Q: What does ML-HSE06 give for NiMn$_{2}$O$_{4}$ (No. 141)?
A: The electronic dielectric constant is 4.96.

Q: What does ML-r²SCAN+U give for CaNiRuO$_{4}$ (No. 15)?
A: The incompressibility is 140 GPa.

Task: estimate the ML-r²SCAN result for Fr$_{2}$PbF$_{6}$ (No. 164).
Answer: predicted band-gap energy 4.31 eV

Task: estimate the ML-r²SCAN result for Ca3EuCu6Si4 (Cm).
Answer: incompressibility 76 GPa

Task: estimate the ML-r²SCAN result for HgInPS (No. 160).
Answer: isotopically pure average lattice thermal conductivity at 300 K (r2SCAN, BTE) 2.67 W/(m K)

Task: estimate the ML-r²SCAN+rVV10 result for cubic Si(110)/cubic TmAu(110) (remark: this method failed a lab check).
Answer: work of separation W$_{sep}$ 2.64 J/m^2

Q: What does ML-r²SCAN give for YNi$_{4}$Ge$_{2}$ (No. 140)?
A: The formation energy per atom is -0.50 eV per atom.

Task: estimate the ML-r²SCAN result for Hf$_{2}$PdAu (No. 26).
Answer: plasma frequency 2.84 eV

Task: estimate the ML-r²SCAN+U and HSE06 result for K$_{2}$MnTa$_{6}$Cl$_{18}$ (No. 148).
Answer: electronic dielectric constant 4.43

Q: What does ML-r²SCAN give for the Be$_{2}$Fe/SiGe(100) contact?
A: The interfacial energy σ is 1.94 J/m^2.

Q: What does ML-r²SCAN+rVV10 give for amorphous Y34Hf28Ti20Zr18 oxide (remark: a learned potential made the glass)?
A: The formation energy relative to the pure elements is -3.71 eV per atom.

Q: What does ML-RPBE give for the (11-21) surface of Si2Ni7PRu (P-62m)?
A: The DFT-RPBE adsorption energy E$_{ads}$ of O is -0.01 eV.

Q: What does ML-r²SCAN+rVV10 with HSE06 band edges give for the F$_{Se}$ defect in Ge$_{4}$Se$_{9}$ (No. 29) (remark: further charges may be stable)?
A: The (+1/0) thermodynamic transition level above the valence band edge is 1.04 eV.

Q: What does ML-r²SCAN give for HgNbH$_{7}$ (No. 11)?
A: The hole mass is 0.75 m_0.

Q: What does ML-r²SCAN+rVV10 give for HgGa$_{2}$Cl$_{8}$ (No. 12)?
A: The CBM effective mass is 0.79 m_0.

Q: What does ML-r²SCAN+rVV10 give for amorphous Zn60Al24W16 oxynitride with 17% N (remark: a learned potential made the glass)?
A: The Young's modulus is 95 GPa.